crystal & symmetry & case & functional & result \\
\hline
BaGeLi₂S₄ & I4̄2m & (110) face & ML-r²SCAN & average surface stress (f_xx + f_yy)/2 (positive in tension) 0.3 N/m \\
At₂H₂Sn & C2/m & - & ML-r²SCAN+rVV10 shifted to the HSE06 gap & refractive index along the c axis at 589 nm 2.9 \\
CsCu4Te3 & P63mc & - & ML-r²SCAN & imaginary part of the interband dielectric function at 0.75 eV 7 \\
Ge₂Pd₈Sn & Fmm2 & - & ML-r²SCAN & second-order elastic constant C11 211 GPa \\
Pb18H22N2O10 & P-1 & - & ML-r²SCAN+rVV10 & energy difference between the first and second conduction bands 0.3 eV \\
Br₆K₂Np & P4₂/mnm & neutral vacant K site, in the potassium-rich limit & ML-r²SCAN+rVV10 & ΔE_f without atomic relaxation 5 eV \\
Au₃Pt₂Zr₃ & P6̄2m & - & ML-r²SCAN & reflectance at 550 nm 49 % \\
CoFe₂O₆Te & C2/c & - & ML-r²SCAN+U & ΔE to next VB (same spin) 0.01 eV \\